Estimates, from a fitted model

ML-estimated heat conductivity [W/(m K)]:
K2Ga2Sn3 = 1.4
IrGe3 = 9
Ca2S3 = 2.9
BaTiTeO6 = 3.3
tetragonal ZnSnP1.56As0.44 (I-42d, no. 122) = 4.1
EuCuSiO = 4.8
Cu0.55Ag0.4In0.99As0.01Te2 = 1.6
Ba4FeP3O = 1.0
EuSn4Ir = 4.8
Cu0.58Zn0.42Cr2Se4 = 2.4
Zn0.2Mg0.8Se = 4.3
rhombohedral CaCo(CO3)2 (R-3, no. 148) = 4.2
CuPbS2 = 1.3
YBrO = 3.9
Li2Si = 10
BiSBr0.8Cl0.2 = 0.73
rhombohedral Cu0.98Mn0.02O (R-3m, no. 166) = 5.6
Zn3As3Al = 2.5
Gd2Er2Yb2Si6O21 = 3.8
Mg3WO5 = 6.9
K2PdBr3.44Cl0.56 = 1.0
Cd3In2Sn3P8 = 6.1
trigonal Ga5S6 (P-31c, no. 163) = 3.8
MgAsS3 = 2.2
TaTe4Tl3 = 0.38
VCu2.8Ag0.2S4 = 3.5
Hg3F2O2 = 1.4
Er2O2S0.92I0.08 = 5.2
Te0.52MoS1.48 = 23
Ba3Y2WO9 = 2.5
MnBiO = 5.3
Na5Ho4Ti4O16F = 1.6